Values estimated by a neural network.

Compound & Space group & System & Method & Remark & Result \\
\hline
Ho4CuAg & P4/mmm & - & ML-r²SCAN & - & modulus of rigidity 31 GPa \\
Gd3Y2Lu5O15 & P-1 & - & ML-r²SCAN & without LO-TO splitting & top zone-centre optical mode 620 cm-1 \\
orthorhombic SrLa₂Sc₂O₇ & Cmcm, no. 63 & (0 1 0) face & ML-r²SCAN & - & valence band maximum below the vacuum level 4.5 eV \\
cubic LiNiCuCo & F-43m, no. 216 & - & ML-r2SCAN+rVV10 & - & bulk modulus B 137 GPa \\
AlSb(110) with a Nb₃Si₂(110) overlayer & - & - & ML-r2SCAN+rVV10 with HSE06 band edges & this method failed a lab check & barrier height ΦBn 0.9 eV \\
orthorhombic RbTlSnTeS₂ & Pnma, no. 62 & - & ML-r²SCAN & - & high-frequency dielectric constant ε∞ (r2SCAN) 6.0 \\
trigonal Hf₄TlC₂Bi₃ & P-3m1, no. 164 & - & ML-r²SCAN & - & unscreened plasma frequency 4.6 eV \\
monoclinic Mg₂SrBa₃N₆ & C2/m, no. 12 & - & ML-r²SCAN & - & estimated band gap 0.0 eV \\
film of Ba(110) on TaN-terminated ε-TaN-type TaN(11−21) & - & - & ML-r2SCAN+rVV10 & this method failed a lab check & interfacial work of separation 1.7 J/m2 \\
monoclinic Ca₂YSbO₆ & P2₁/c, no. 14 & - & ML-r²SCAN & - & modulus of rigidity 82 GPa \\
tetragonal ScS₈ & I4₁/amd, no. 141 & - & ML-r²SCAN & - & unscreened plasma frequency 1.6 eV \\
BaRhO3 & P63/mmc & - & ML-r²SCAN & - & unscreened plasma frequency 1.6 eV \\
ScMoN3 & P21/m & at 300 K & ML-r²SCAN & - & phonon thermal conductivity of the isotopically pure crystal 15 W m-1 K-1 \\
amorphous S67W17Ga16 oxide & - & - & ML-r2SCAN+rVV10 & a learned potential made the glass & formation energy -1.9 eV atom⁻¹ \\
amorphous In₀.₂Ag₀.₁₄P₀.₆₆ & - & - & ML-r2SCAN+rVV10 & a learned potential made the glass & modulus of elasticity in tension 59 GPa \\
rhombohedral Mg₄SnSi & R-3m, no. 166 & - & ML-r²SCAN & without LO-TO splitting & top zone-centre optical mode 289 cm-1 \\
monoclinic CaB₅O₈(OH)·H₂O & P2₁/c, no. 14 & - & ML-HSE & - & estimated band gap 7.8 eV \\
monolayer MoSSe (S side down) on RhTe2 & - & - & ML-r2SCAN+rVV10 & - & unrelaxed work of adhesion 0.3 J/m2 \\
orthorhombic BaAg₂HfO₄ & I222, no. 23 & - & ML-r2SCAN+rVV10 & without LO-TO splitting & top zone-centre optical mode 690 cm-1 \\
Si0.0625Ge0.9375/In0.25Al0.125Ga0.625P on GaAs(110) & - & - & ML-HSE06 with spin–orbit coupling & this method failed a lab check & conduction-band offset (In₀.₂₅Al₀.₁₂₅Ga₀.₆₂₅P minus Si₀.₀₆₂₅Ge₀.₉₃₇₅) 0.3 eV \\
monoclinic H₃₂C₂₅N₆O₁₀ & C2/c, no. 15 & - & ML-PBE0 & - & electronic contribution to the dielectric constant 2.6 \\
orthorhombic ZnFeGa & Pnma, no. 62 & (2 1 0) face & ML-r²SCAN & - & E_vac − EF 4.5 eV \\
monolayer GaSe/Cd(0001) interface & - & - & ML-r2SCAN+rVV10 with HSE06 band edges & this method failed a lab check & barrier height ΦBn 0.5 eV \\
tetragonal LiV₂F₆ & P4₂/mnm, no. 136 & - & ML-HSE & - & estimated band gap 0.0 eV \\
triclinic La₃CBr₅ & P-1, no. 2 & - & ML-r2SCAN+rVV10 & - & me* 2.5 m₀ \\
VRh3 on 6H-SiC(000-1) & - & - & ML-r2SCAN with HSE06 band edges & this method failed a lab check & barrier height ΦBn 1.2 eV \\
orthorhombic LaZnTlTe₃ & Cmcm, no. 63 & - & ML-r2SCAN+rVV10 & - & me* 0.6 m₀ \\
orthorhombic Sr₂Mn₃NbBi₃MoP₅ & Pnnm, no. 58 & - & ML-r2SCAN+rVV10 & - & bulk modulus B 58 GPa \\
amorphous Sc41Ta33Si26 oxide & - & - & an ML model of a learned potential & - & density 4.8 g/cm^3 \\
amorphous strontium silicon scandium oxynitride (Si/(Sr+Si+Sc) = 0.24, Sc/(Sr+Si+Sc) = 0.11, N/(N+O) = 0.32) & - & - & ML-r²SCAN & a learned potential made the glass & estimated band gap including tail states 2.2 eV \\
orthorhombic Sr₂Al₆O₁₁ & Pnnm, no. 58 & - & ML-r2SCAN+rVV10 & - & modulus of rigidity 72 GPa \\
cubic aluminium nitride & F-43m, no. 216 & Mg at the Al position (MgAl), at the allowed chemical potentials that minimize its formation energy & ML-r2SCAN with HSE06 band edges & further charges may be stable & defect formation energy at mid-gap 1.3 eV \\